Properties predicted by machine learning for materials that may not exist (not first-principles results):

[ML-DFT (r2SCAN)] ZrTi5Sb2 (space group P-4m2): plasma energy = 2.40 eV
[ML-DFT (r2SCAN)] LiLa2AgO4 (space group P4/mmm): formation energy = -2.61 eV atom⁻¹
[ML-DFT (r2SCAN)] SrCO2 (space group Ama2): static dielectric constant = 7.6
[ML-DFT (r2SCAN)] Cr6C (space group Cmcm), (023) surface: workfunction = 4.27 eV
[ML-r²SCAN+rVV10 with HSE06 band edges] Al(111) bonded to LaScO3(001): n-SBH = 1.71 eV
[ML-r²SCAN with HSE06 band edges] V3Sn/GaSb(100) Schottky contact (remark: this method failed a lab check): n-SBH = 0.49 eV
[an ML model of the study of a defect (r²SCAN, against HSE06's band edges, with one trapped carrier's self-interaction removed)] Ga2Se3 (space group Cc), manganese on the gallium site (remark: further charges may be stable): E_f(defect) at EF = (EV + EC)/2 for the most favorable chemical potentials = 0.11 eV
[ML-r²SCAN+rVV10] Mo(110) bonded to MoSi2(110) (remark: this method failed a lab check): work of separation W_sep = 4.92 J/m2